According to ML-r²SCAN+rVV10, amorphous Si63Mg19Al18 oxide (remark: a learned potential made the glass) has a dens. of 2.5 g cm⁻³.
At the ML-r2SCAN meta-GGA level, Zr12CuSi3 (space group Pmmm) shows a shear modulus G of 51 GPa.
At the ML-r²SCAN+rVV10 level, the (10-11) surface of Cs3Bi (space group P63/mmc) shows a surface formation energy of 0.2 J/m^2.
According to ML-HSE06 + spin-orbit coupling, Si0.21875Ge0.65625Sn0.125/Ge on Ge(110) (remark: this method failed a lab check) has a valence band discontinuity ΔE_v (positive if higher in Si0.21875Ge0.65625Sn0.125) of 0.1 eV.
At the ML-HSE06 hybrid DFT level, amorphous gallium-germanium-selenium-sulfur (25 at.% Ga, 22 at.% Ge, 8 at.% Se and 45 at.% S) (remark: a learned potential made the glass) shows a predicted gap without tail states of 2.5 eV.
According to ML-HSE06 + spin-orbit coupling, the interface of In0.125Ga0.875As0.375Sb0.625 with Hg0.1875Mg0.8125S0.4375Te0.5625, (001) orientation, at the in-plane lattice constant of InP (remark: this method failed a lab check) has a valence band discontinuity ΔE_v (positive if higher in In0.125Ga0.875As0.375Sb0.625) of 1.2 eV.
At the ML-r2SCAN meta-GGA level, the Mn4ZnAl5 (01-12) surface (space group P-3m1) shows a vacuum work function of 4.4 eV.
According to ML-r²SCAN with HSE06's shift, amorphous indium-gallium alloy (78 at.% In and 22 at.% Ga) (remark: a learned potential made the glass; this method failed a lab check) has a predicted Tauc gap energy E_T of 1.0 eV.
At the ML-r²SCAN+rVV10 level, amorphous nickel-zinc-hydrogen (48 at.% Ni, 33 at.% Zn and 19 at.% H, density 2.096 g/cm³) (remark: a learned potential made the glass) shows an energy of formation from the elements of 0.0 eV per atom.
According to ML-r²SCAN+rVV10, amorphous Ge17Sb5Se46Te32 (remark: a learned potential made the glass) has a dens. of 4.8 g cm⁻³.
At the ML-r2SCAN meta-GGA level, CaCoB4 (space group Cmmm) shows an E_f of -0.4 eV per atom.
At the ML-r2SCAN meta-GGA level, a neutral Sr vacancy in SrAu2Sb2 (space group P21/m) (Sr-rich) shows a formation energy of 3.4 eV.